Machine-learning estimates for possibly hypothetical materials (not first-principles results)

Formula; Symmetry; Theory; Result
monoclinic LiNaO12V2W2; Cm; ML-DFT-r2SCAN; ion-clamped dielectric constant (r²SCAN) 4.58
triclinic HKO10P3Sc; P-1; ML-DFT-r2SCAN; ion-clamped dielectric constant 2.51